Machine-learning estimates, not calculations

Q: What does estimated r2SCAN+rVV10 give for BaMoO4(001) on top of LiOH(001)?
A: The W_sep is 0.35 J/m^2.

Q: What does estimated r2SCAN+rVV10 give for LiPb(01-12) on top of FeAl6(100)?
A: The W_sep is 1.27 J/m^2.

Q: What does estimated r2SCAN+rVV10 give for R-3m Bi3Se4(0001) on F-43m AlP(110) (remark: this method failed a lab check: work of separation)?
A: The W_sep is 0.89 J/m^2.

Task: estimate the estimated r2SCAN+rVV10 result for Ge3N4(10-10) on top of LaLuO3(100).
Answer: W_sep 2.26 J/m^2

Q: What does estimated r2SCAN+rVV10 give for P4/ncc Sr3SiO5(101) on I-4 BPO4(100)?
A: The W_sep is 1.44 J/m^2.

Q: What does estimated r2SCAN+rVV10 give for Mg(0001) on top of SrSn(001)?
A: The W_sep is 0.95 J/m^2.

Q: What does estimated r2SCAN+rVV10 give for PtSn2(111) on top of ScB2(10-11)?
A: The W_sep is 1.7 J/m^2.

Task: estimate the estimated r2SCAN+rVV10 result for an In(101) coating on Sb2O3(100) (valentinite structure) (remark: this method failed a lab check: a work of adhesion's change between two substrates).
Answer: W_sep 0.23 J/m^2

Q: What does estimated r2SCAN+rVV10 give for Ti2N(110) on top of WSi2(001)?
A: The W_sep is 4.38 J/m^2.

Q: What does estimated r2SCAN+rVV10 give for Bi2Ru2O7(110) on top of RuAl(110)?
A: The W_sep is 2.77 J/m^2.

Q: What does estimated r2SCAN+rVV10 give for LaPb3(110) on top of LiCoO2(0001) (remark: this method failed a lab check: work of separation)?
A: The W_sep is 1.24 J/m^2.

Q: What does estimated r2SCAN+rVV10 give for a Fe(110) coating on WO2(100) (tugarinovite structure) (remark: this method has passed no lab check, and failed one on pairs that react)?
A: The W_sep is 2.57 J/m^2.